{"formula": "Li3Se4", "sg": "P-1", "xc": "ML-HSE06", "estimated energy band gap [eV]": 1.3}
{"formula": "HoGaO₃", "sg": "R3̄c, No. 167", "xc": "ML-r2SCANh", "ε_s": 28}
{"formula": "rhombohedral SrCN₂(112̄0)/tetragonal Bi₂O₂Se(103) interface", "xc": "ML-r2SCAN+rVV10 with HSE06 band edges", "E_v(SrCN₂) - E_v(Bi₂O₂Se) [eV]": -0.6}
{"formula": "In0.375Ga0.625As0.75P0.25/InAs on GaSb(110)", "xc": "ML-HSE06 + spin-orbit coupling", "remark": "this method failed a lab check", "E_v(In₀.₃₇₅Ga₀.₆₂₅As₀.₇₅P₀.₂₅) - E_v(InAs) [eV]": 0.1}